A fitted model's guesses for possibly hypothetical materials.

Formula, Symmetry, Functional, Result
ScNbZn12GePt6, Cmmm, ML-DFT (r2SCAN), volumetric mass density 11.1 g/cm3
Gd₆Sb₂SeS₃, C2/m, ML-r2SCAN+rVV10, interband imaginary permittivity ε″ at 1.5 eV 7.6
Sr₉Mg₂Al₂V₂Ni₉, P1, ML-DFT (r2SCAN), energy of cohesion 3.35 eV atom⁻¹
SrIO₄, I4₁/a, ML-DFT (r2SCAN), electron m* (∥ c) 2.34 m₀